# Properties predicted by machine learning for possibly hypothetical materials (not simulated directly)

compound  space group  theory  result
KBiNO4F  Cc, No. 9  ML-HSE06  optical dielectric constant 2.94
C7H7Cl2N  P21/c, No. 14  ML-r²SCAN  ion-clamped dielectric constant (r²SCAN) 2.94
HfNbO3N  P21, No. 4  ML-r²SCAN  ion-clamped dielectric constant (r²SCAN) 6.59
Cs4Zn3F10  Cmce, No. 64  ML-r²SCAN+U and HSE06  optical dielectric constant 2.28
Be4S(AsS4)2  P-1, No. 2  ML-r²SCAN and HSE06  optical dielectric constant 5.02
Sr(BF4)(PF6)  P-62m, No. 189  ML-r²SCANh  optical dielectric constant 1.86
CsMgCl3  R-3, No. 148  ML-HSE06  optical dielectric constant 2.65
CaLa3S3N7  P-4  ML-r²SCAN  optical dielectric constant 6.35
Sr5(BO3)3(CN)  P21/c  ML-r²SCAN  optical dielectric constant 2.89
Ca5Si2As6  C2/m, No. 12  ML-HSE06  optical dielectric constant 8.8
ScBr4  C2/m  ML-HSE06  optical dielectric constant 3.58
CdCa2Se3  Immm, No. 71  ML-HSE06  optical dielectric constant 5.98